Estimates from a network trained on simulations for known or invented materials (not first-principles results)

orthorhombic Co5Zn6Mg4Ba10P15 in No. 47
functional: ML-r2SCAN
Fermi-surface rms average of vF: 2.06 ×10⁵ m/s

hexagonal SnTiRu2 in No. 194
functional: ML-r2SCAN+rVV10
Fermi-surface rms average of vF: 2.63 ×10⁵ m/s

Sr3Y9Al8Ag9Pd7 in P-4m2
functional: ML-r2SCAN
Fermi-surface rms average of vF: 3.47 ×10⁵ m/s

BiO in I-43m
functional: ML-r2SCAN+rVV10
Fermi-surface rms average of vF: 4.39 ×10⁵ m/s